| Compound | Symmetry | Functional | Result |
|---|---|---|---|
| CoAuF$_6$ | R-3, No. 148 | ML-r2SCAN | hole mass 2.38 m_e |
| Na$_2$Rb$_2$SiO$_4$ | P-1, No. 2 | ML-r2SCAN | hole mass 10.5 m_e |
| C$_{11}$H$_{13}$N$_3$O$_3$ | P2$_1$, No. 4 | ML-r2SCAN+rVV10 | hole mass 9.6 m_e |
| YFe3RhAs12 | P2/c | ML-HSE06 with spin-orbit coupling where it matters, averaged at 300 K, over all directions | mean hole mass in HSE06 0.78 mₑ |